According to ML-r2SCAN with HSE06 band edges, a barium interstitial in BaF2 [Fm-3m] (remark: further charges may be stable) has a (+1/0) charge transition level above the VBM of 7.8 eV. According to ML-r2SCAN+rVV10, a neutral potassium monovacancy in KTlSe3 [P2_1] (K-rich) has a ΔE_f of 3.5 eV. At the ML-r2SCAN+rVV10 with HSE06 band edges level, ScRh3(100)/Rb2Se(110) (remark: this method failed a lab check) shows a φ_Bn of 0.3 eV. At the ML-r²SCAN level, Ba2MgTc2N6 [C2/m] shows an effective mass of electrons of 1.5 m_0. According to ML-r²SCAN, a neutral phosphorus monovacancy in Al7B5P12 [Cc] (P-rich) has a ΔE_f of 3.9 eV. At the ML-r²SCAN level, the (001) surface plane of RePd [P4/mmm] shows a surface energy of 2.3 J/m^2. According to ML-r²SCAN, a neutral oxygen monovacancy in BaSr2MgSi2O8 [P-3m1] (O-rich) has a ΔE_f of 6.2 eV. At the ML-r2SCAN+rVV10 on a learned potential's paths level, Cu migration by the interstitial mechanism in Ac3CuSiSe7 [P63] (charge: 1, path: the easiest) shows an E_mig of 0.2 eV.